Estimated by a model fitted to DFT

ML-r2SCAN gives the Cu_Ru–V_Ru complex in hcp Ru a migration barrier of 2.09 eV.

estimated HSE06 predicts that the Hf_Ga-Mn_Ga complex in wurtzite GaN (remark: shallow levels aren't counted) has a ε(+2/+1) − E_V of 0.41 eV.